Surrogate-model predictions

- alpha-quartz SiO2, As on Si's site next to Nb on Si's site: ML-estimated HSE06 binding energy (positive if they attract) (Fermi level at the conduction band's bottom) 0.29 eV
- ferroelectric orthorhombic HfO2, aluminum on the hafnium site paired with a Cu_i interstitial: estimated HSE06 binding energy (positive if they attract) (Al_Hf(-1) + Cu_i(+1) → Al_Hf–Cu_i(0)) 0.96 eV
- h-BN (P63/mmc), B_N substitutional defect paired with a single Hf atom replacing B at nearest-neighbour distance: surrogate HSE06 binding energy of the +3 complex 1.04 eV
- 2H-AlN, Cl on N's site next to O on N's site: estimated HSE06 reaction energy gain for Cl_N(0) + O_N(+1) → Cl_N–O_N(+1) 1 eV
- diamond cubic Si (Fd-3m), vanadium at an interstitial site next to vanadium at an interstitial site: estimated DFT-HSE06 binding energy (positive if they attract) (Fermi level at the conduction band's bottom) 1.5 eV
- Al2O3 (C2/m), Y atom at an interstitial site with charge +3, θ-phase: ML-estimated HSE06 activation energy for migration 1.4 eV
- SiC, Co on the Si site paired with a Si vacancy carrying total charge 0, 3C: ML-predicted HSE06 migration barrier 4.72 eV
- bixbyite In2O3, Ga atom occupying an In site next to Te in place of one O atom: ML-estimated HSE06 equilibrium binding energy at mid-gap 0.99 eV
- β-Si3N4, one Fe atom in place of a host Si atom in the first coordination shell of Ba occupying one Si site: surrogate HSE06 (remark: shallow levels aren't counted) transition level above valence band (-1/-2) 2.36 eV
- CaF2 (Fm-3m), I occupying one F site directly beside an extra H atom between lattice sites: estimated HSE06 (remark: shallow levels aren't counted) (+1/-1) level measured from the valence band maximum 6.35 eV
- hexagonal GaN, interstitial beryllium paired with interstitial beryllium: ML-estimated HSE06 binding energy with the Fermi level at mid-gap -1.53 eV
- bulk 2H-WS2, one Al atom in place of a host W atom adjacent to substitutional Mo on the W site: ML-predicted HSE06 (remark: shallow levels aren't counted) energy of the -2/-3 transition below the conduction band bottom 0.48 eV
- monoclinic ZrO2 (P21/c), Mn_Zr-V_O complex: ML-HSE06 (remark: shallow levels aren't counted) +3/+2 level, VBM-referenced 0.69 eV
- rutile TiO2, Be on Ti's site next to interstitial C: ML-estimated HSE06 binding energy (positive if they attract) (Be_Ti(-2) + C_i(0) → Be_Ti–C_i(-2)) 0.82 eV
- 2H-WSe2 (P63/mmc), substitutional Mg on the W site and a single Li atom replacing W side by side: surrogate HSE06 (remark: shallow levels aren't counted) (-2/-3) level measured from the valence band maximum 1.3 eV
- bixbyite Y2O3, interstitial Na atom and substitutional Sc on the Y site side by side: ML-HSE06 (remark: shallow levels aren't counted) energy of the +1/0 transition below the conduction band bottom 0.51 eV
- Hf0.5Zr0.5O2 in hafnia's polar orthorhombic form, with Hf and Zr in alternate (001) planes, +2 state of Ca_i: surrogate r2SCAN kinetic barrier to long-range diffusion 2.01 eV
- zinc-blende InP, Ca_In-La_In pair: estimated HSE06 charge-neutral pair binding energy -0.04 eV
- zinc-blende GaAs, Zr-on-Ga substitution with a single Ga atom replacing As as its nearest neighbour: ML-HSE06 binding energy (attraction positive) for Ga_As(0) + Zr_Ga(+1) → Ga_As–Zr_Ga(+1) 0.37 eV
- ZnO (P63mc), Mn migration by the interstitial mechanism, wurtzite, charge +3: estimated r2SCAN migration barrier 0.86 eV
- Cu2O (Pn-3m), C_O-V_O pair: estimated HSE06 pair binding energy at total charge -2 0.14 eV
- C (Fd-3m), substitutional As on the C sublattice diffusing with a C vacancy in charge state +1, diamond-cubic: ML-predicted HSE06 kinetic barrier to long-range diffusion 8.33 eV
- periclase (MgO), substitutional F on the O sublattice next to substitutional Y on the Mg sublattice: ML-estimated HSE06 (remark: shallow levels aren't counted) location of ε(+2/+1) above the valence band edge 5.69 eV
- sinoite (Si2N2O), Sb occupying one Si site as a nearest neighbour of the Si interstitial: ML-estimated HSE06 (remark: shallow levels aren't counted) energy of the -1/-2 transition above the valence band top 6.08 eV